{"formula": "amorphous Si73Mg27 oxynitride with 38% N", "xc": "ML-r²SCAN", "remark": "a learned potential made the glass", "formation energy per atom (ΔEf) [eV per atom]": -2.15}
{"formula": "MgB₄O₇", "sg": "Cmcm", "case": "calculated at 300 K", "xc": "ML-r²SCAN", "isotopically pure κph [W/mK]": 36}
{"formula": "Gd₃BiO₇", "sg": "P-1", "case": "(001) surface plane, from the bulk band edges", "xc": "ML-HSE", "E_vac − E_VBM [eV]": 6.12}
{"formula": "Mn4Tl2InO2F13", "sg": "R3", "xc": "ML-HSE", "electronic contribution to the dielectric constant": 2.76}
{"formula": "ScZrS3", "sg": "R-3m", "xc": "ML-r²SCAN", "estimated energy gap [eV]": 0.00}
{"formula": "Zr5GeSb3", "sg": "P63/mcm", "case": "(0001) surface", "xc": "an ML model of the study of adsorption in HSE06 (starting from r2SCAN's structures)", "hybrid-DFT (HSE06) adsorption energy for *H [eV]": -1.26}
{"formula": "BaCaZnSbAs", "sg": "Cmc2₁", "case": "(100) surface plane, from the bulk band edges", "xc": "ML-r2SCAN+rVV10", "E_vac − E_VBM [eV]": 3.50}
{"formula": "ordered Sr₀.₇₅Ca₀.₂₅WO₄", "sg": "C2", "case": "O vacancy (V_O)", "xc": "ML-HSE", "remark": "further charges may be stable", "transition level ε(0/+1) measured from the VBM [eV]": 3.72}